Machine-learning estimates, not calculations

1. SiC in F-43m, Cl migration by the vacancy mechanism, 3C, on C's site, paired with a vacancy of C, charge 0: estimated r2SCAN migration barrier 3.82 eV